Compound & Space group & Method & Cohesive energy Ec [eV/atom] \\
\hline
Zr4Ti8Cu3Sb2As & I4mm & ML-DFT-r2SCAN & 4.91 \\
LaNi9Si3 & C2/m & ML-DFT-r2SCAN & 5.03 \\
LaBC & P212121 & ML-DFT-r2SCAN & 6.46 \\
Pb5Ga2S8 & P-3m1 & ML-r²SCAN+rVV10 & 3.72 \\